According to ML-r²SCAN with HSE06's shift, non-crystalline Ge0.49Sn0.19Te0.18Mo0.14 (remark: a learned potential made the glass; this method failed a lab check) has an estimated Tauc gap of 0.59 eV.
According to ML-r²SCAN with HSE06's shift, amorphous In12Ge11As7Te70 (remark: a learned potential made the glass; this method failed a lab check) has an estimated Tauc gap of 0.66 eV.
According to ML-r²SCAN with HSE06's shift, non-crystalline Na0.5La0.29Mg0.21O0.9 (remark: a learned potential made the glass; this method failed a lab check) has an estimated Tauc gap of 4.12 eV.
At the ML-r²SCAN with HSE06's shift level, non-crystalline La0.58Ta0.3Pb0.12O1.74 (remark: a learned potential made the glass; this method failed a lab check) shows an estimated Tauc gap of 4.26 eV.